Surrogate-model predictions

Q: What does ML-estimated HSE06 give for one C atom in an interstitial position paired with the Hf vacancy at nearest-neighbour distance in hafnon (HfSiO4) (remark: shallow levels aren't counted)?
A: The energy of the 0/-2 transition above the valence band top is 3.24 eV.

Task: estimate the ML-predicted HSE06 result for substitutional Na on the Ga sublattice beside Mn on the Ga site in β-Ga2O3 (remark: shallow levels aren't counted).
Answer: ε(+2/+1) − E_V 0.37 eV

Task: estimate the estimated HSE06 result for the P_O-F_i complex in polar orthorhombic HfO2 (remark: shallow levels aren't counted).
Answer: +5/+4 level relative to the VBM 0.76 eV

Task: estimate the ML-estimated HSE06 result for Al on Si's site next to In on Si's site in 3C-SiC (F-43m) (remark: shallow levels aren't counted).
Answer: thermodynamic 0/-1 level above the valence band 0.42 eV

Q: What does ML-estimated HSE06 give for a complex of substitutional vanadium and substitutional S in diamond-cubic Ge (Fd-3m) (remark: shallow levels aren't counted)?
A: The charge-state transition level (1+/0) referenced to the VBM is 0.54 eV.

Task: estimate the surrogate HSE06 result for a complex of the H_i defect and a single Cu interstitial at nearest-neighbour separation in diamond (C) (remark: shallow levels aren't counted).
Answer: thermodynamic +1/0 level above the valence band 1.55 eV

Task: estimate the estimated HSE06 result for a complex of the N_O substitutional defect and a vacancy left by a missing Hf atom at nearest-neighbour separation in Hf0.5Zr0.5O2 in hafnia's polar orthorhombic form, with Hf and Zr in alternate (001) planes (remark: shallow levels aren't counted).
Answer: transition level for 0/-1 relative to the VBM 2.72 eV

Q: What does ML-predicted HSE06 give for the first-neighbour pair formed by a single As atom replacing N and a single Cu interstitial in wurtzite GaN (remark: shallow levels aren't counted)?
A: The ε(+2/+1) referenced to the valence band edge is 0.7 eV.